Machine-learning estimates for materials that may not exist:

Compound; Symmetry; Case; Method; Remark; Result
Cd₂ErSbO₆; P2₁/c; -; ML-DFT-r2SCAN; -; highest infrared intensity among the vibrational modes 975 km/mol
SiSr₂Ca; Fm3̄m; -; ML-DFT-r2SCAN; -; T_Debye 254 K
TaLaGe; Pnma; -; ML-DFT-r2SCAN; -; estimated SOC-corrected band gap 0.0 eV
Ti₂Zn₇Cr₇; R3̄m; -; ML-DFT-r2SCAN; -; imaginary permittivity ε″ at 633 nm 26
Ba₂AuHfO₆; P1̄; at a temperature of 300 K; ML-DFT-r2SCAN; -; cutoff frequency for 90% of the phonon heat transport 247 cm⁻¹
Y₆CrIn₂; P6̄2m; -; ML-DFT-r2SCAN; -; R_min at the reflectivity dip 38 %
Cs2Mg4Cu2H19Os2Au; C2; (210) surface; ML-DFT-r2SCAN; -; direction-averaged surface stress (tensile positive) 0.1 N/m
Mg₂In₈Bi; Cm; -; ML-DFT-r2SCAN; -; solar-weighted absorptance of an optically thick sample 15 %
Ag₃BS₃; P2₁/m; -; ML-DFT-r2SCAN; -; C33 54 GPa
LaAg₂Au₄; I4/mmm; -; ML-DFT-r2SCAN; -; optical reflectivity R at 450 nm 51 %
Pd₃Pt₃PbSb₂; P6̄2m; -; ML-DFT (LDA); -; ρ_calc 15 g/cm3
Sr₂PdSn; Pmmn; -; ML-DFT-r2SCAN; -; net magnetic moment μ 0.00 μB per atom
HfNbSi₂P₂; P4mm; -; ML-DFT-r2SCAN; -; R_min at the reflectivity dip 41 %
ScGaNi2; P21/m; -; ML-DFT-r2SCAN; -; A_U 2.5
Fe6RuIr; P4/mmm; -; ML-DFT-r2SCAN; -; ε_2 at 3 eV excluding the intraband (Drude) term 17
Ta₃Ru₃Pd₂; Pmmm; -; ML-DFT-r2SCAN; -; ε_2 at 0.75 eV excluding the intraband (Drude) term 46
PrGa6Sn3Mo6Ru3; P4/mmm; -; ML-DFT-r2SCAN; -; average volume per atom 17 Å^3/atom
K₃Mo₄O₁₂; Im3̄m; -; ML-DFT-r2SCAN; -; DOS at the Fermi level 0.19 per eV per atom
Mo₄ScCu₅; P4/mmm; -; ML-DFT-r2SCAN; -; smallest intraband plasma frequency 3.0 eV
Ba₂AcSbO₆; Fm3̄m; -; ML-DFT-r2SCAN; -; cohesive energy including spin-orbit coupling 5.5 eV per atom
CoPaF₆; R3̄; -; ML-r2SCAN+U shifted to the HSE06 gap; -; n (E ∥ c, λ = 589 nm) 1.5
ZrWInC; P6₃mc; -; ML-DFT-r2SCAN; -; A_U 0.11
interface of MgSTe (Te content 6.25%) with InAlAs (In content 31.25%) on a (110) InP substrate; -; -; ML-HSE06 + spin-orbit coupling; -; estimated E_g(In₀.₃₁₂₅Al₀.₆₈₇₅As) 1.6 eV
copper disulfide (100) on molybdenum disilicide (101); -; -; ML-r2SCAN+rVV10; -; contact potential across the interface 0.2 eV
FeIrMg; I4mm; -; ML-DFT-r2SCAN; -; optical reflectivity R at 650 nm 53 %
LiAuGa₂O₄; P6̄m2; at a temperature of 300 K; ML-DFT-r2SCAN; -; phononic part of the thermal conductivity 18 W/m-K
Ta₃TeI₃Br₄; P3m1; -; ML-r2SCAN+rVV10; -; θ_D (from mean phonon frequency) 244 K
Sc₁₂GaB₃As₂C₆; P6̄m2; -; ML-DFT-r2SCAN; -; energy width ΔE of the hyperbolic window 0.29 eV
Y₂MoNi; P3m1; -; ML-DFT-r2SCAN; -; wavelength of the reflectance dip 518 nm
amorphous Hf78Mg18Al4 oxynitride with 63% N; -; -; ML-r2SCAN+rVV10; a learned potential made the glass; mean bond length 2.13 angstrom
AlVO(BO₃); P2₁/c; -; ML-DFT-r2SCAN; -; vibrational Helmholtz free energy at 200 K 95 meV per atom
Ca₂Pd₅Pt₅; Pmmm; -; ML-DFT-r2SCAN; -; smallest principal Drude plasma energy ħω_p 4.3 eV